Surrogate-model predictions

[ML-estimated r2SCAN+rVV10] DyH₂(110)/CoPt(001) stack: W_sep = 2.73 J/m^2
[ML-estimated r2SCAN+rVV10] RhSi(100)/Ba₂ZnN₂(001) stack (remark: this method failed a lab check: work of separation): W_sep = 1.17 J/m^2